Estimates for ideal, clean interfaces

P42/mnm Bi2MgO6(100) on P63/mmc BaNiO3(11-20)
functional: surrogate r²SCAN+rVV10
separation work: 1.38 J m⁻²

IrO2(100) [P42/mnm]/HoTe(100) [Fm-3m] interface
functional: surrogate r²SCAN+rVV10
separation work: 2.96 J m⁻²

ZnSe(110) [F-43m]/RuAs2(010) [Pnnm] interface
functional: surrogate r²SCAN+rVV10
separation work: 1.15 J m⁻²

Pd(110) [Fm-3m]/PtSi(100) [Pnma] interface
functional: surrogate r²SCAN+rVV10
separation work: 4.21 J m⁻²

MnAs(10-10) [P63/mmc]/HfMo2(100) [Fd-3m] interface
functional: surrogate r²SCAN+rVV10
separation work: 3.14 J m⁻²

LaPt2(110) [Fd-3m]/PrCd(110) [Pm-3m] interface
functional: surrogate r²SCAN+rVV10
separation work: 2.66 J m⁻²

Hf5Ge3(10-10) [P63/mcm]/ScPtSb(110) [F-43m] interface
functional: surrogate r²SCAN+rVV10
remark: this method failed a lab check: work of separation
separation work: 3.07 J m⁻²

TaB2(10-11) [P6/mmm]/YGe(001) [Cmcm] interface
functional: surrogate r²SCAN+rVV10
separation work: 1.94 J m⁻²

Ti2O(0001) [P-3m1]/ScTaO4(010) [P2/c] interface
functional: surrogate r²SCAN+rVV10
remark: this method failed a lab check: work of separation
separation work: 2.48 J m⁻²

Sr(001) on ZrO2-terminated BaZrO3(001)
functional: surrogate r²SCAN+rVV10
remark: this method failed a lab check: a work of adhesion's change between two substrates
ideal work of separation (W_sep): 1.35 J m⁻²

Zr5Te6(10-11) [P-3m1]/Ru(0001) [P63/mmc] interface
functional: surrogate r²SCAN+rVV10
separation work: 2.17 J m⁻²

BaNbO3(100) [Pm-3m]/PtGe2(110) [Pnnm] interface
functional: surrogate r²SCAN+rVV10
separation work: 1.28 J m⁻²

HoHg(100) [Pm-3m]/Ba2TiO4(10-1) [P21/c] interface
functional: surrogate r²SCAN+rVV10
remark: this method failed a lab check: work of separation
separation work: 1.78 J m⁻²

K3Sb(0001) [P63/mmc]/MgO2H2(0001) [P-3m1] interface
functional: surrogate r²SCAN+rVV10
separation work: 0.43 J m⁻²

P63/mmc Os(0001) on P6/mmm TaB2(10-11)
functional: surrogate r²SCAN+rVV10
separation work: 4.25 J m⁻²

Ti3AlC(100) [Pm-3m]/Sn(101) [I41/amd] interface
functional: surrogate r²SCAN+rVV10
separation work: 2.3 J m⁻²

Sc3InN(100) [Pm-3m]/SrRuO3(010) [Pnma] interface
functional: surrogate r²SCAN+rVV10
separation work: 4.47 J m⁻²

P4/mbm RbAlF4(001) on Pca21 HfO2(110)
functional: surrogate r²SCAN+rVV10
separation work: 0.34 J m⁻²

Ti4O5(101) [I4/m]/LaYO3(001) [Pnma] interface
functional: surrogate r²SCAN+rVV10
remark: this method failed a lab check: work of separation
separation work: 2.08 J m⁻²

Co2Si(001) [Pnma]/FeAl6(001) [Cmcm] interface
functional: surrogate r²SCAN+rVV10
separation work: 3.77 J m⁻²

Pm-3m VTc(110) on P42/mnm CrO2(101)
functional: surrogate r²SCAN+rVV10
separation work: 3.93 J m⁻²

ZnSb2O6(100) [P42/mnm]/TeO3(10-11) [R-3c] interface
functional: surrogate r²SCAN+rVV10
separation work: 1.55 J m⁻²

BaNb4O6(001) [P4/mmm]/CdO(100) [Fm-3m] interface
functional: surrogate r²SCAN+rVV10
remark: this method failed a lab check: work of separation
separation work: 1.54 J m⁻²

TiTe2(0001) [P-3m1]/CuPN2(100) [I-42d] interface
functional: surrogate r²SCAN+rVV10
remark: this method failed a lab check: work of separation
separation work: 0.58 J m⁻²